These notes report only estimates from a machine-learned model of what the named methods would give, not calculations or measurements. Some random noise has been added.

Modelling a vacancy whose nearest neighbours include one Sb and three Al in diamond-cubic Ge (Fd-3m) with ML-estimated HSE06, one finds that the total binding energy (fully separated minus clustered, neutral charge states throughout) is 3.01 eV.
ML-estimated HSE06 predicts the interstitial trapping energy (energy before capture minus energy after, neutral charge states throughout) for one zinc atom in an interstitial position held at a complex of one vacancy and one P on adjoining lattice sites in diamond-cubic Ge (Fd-3m) to be 4.41 eV.
For reference, the ML-estimated HSE06 complex binding energy (neutral pair from neutral constituents, energy cost of separating the pair) for a nitrogen interstitial neighboring a titanium substitutional (N_i–Ti_Ge) in α-germanium is 1.7 eV.
The capture energy (drop in energy on adding one neutral interstitial to the neutral cluster) that ML-estimated HSE06 assigns to the vacancy-centred Te2V cluster in Si with one niobium atom in an interstitial position attached is 2.1 eV.
In the case of a nearest-neighbor Br_Si–Pt_Si pair in Si, the pairing energy (neutral pair from neutral constituents, energy cost of separating the pair) from ML-estimated HSE06 is about 2.1 eV.
According to ML-estimated HSE06, the incremental interstitial binding energy for an extra hafnium atom between lattice sites added to a cluster of four Be substituted next to a vacancy in Si-I (remark: all defects neutral) equals about 2.2 eV.
Note that the ML-estimated HSE06 binding energy of the complex (neutral defects, positive = bound) for the (Ru_Ge + Pd_Ge) complex in α-Ge is -0.1 eV.
Entry for the niobium-hydrogen pair (Nb_Ge–H_Si) in zinc-blende Si0.5Ge0.5 (F-43m, atomically ordered alloy): ML-estimated HSE06 E_bind for neutral pair from neutral constituents (positive means attraction) = 2.6 eV.
The short answer is that the ML-estimated HSE06 binding energy of the complex for neutral pair from neutral constituents (positive if bound) for a substitutional antimony atom paired with a substitutional manganese atom in diamond-cubic Ge (Fd-3m, cubic) is 1.2 eV.
The short answer is that the ML-estimated HSE06 binding energy of the complex (energy cost of separating the pair) for neutral pair from neutral constituents for the Cr_Ge-Crᵢ associate in zinc-blende Si₀.₅Ge₀.₅ (an ordered alloy) is 2.5 eV.
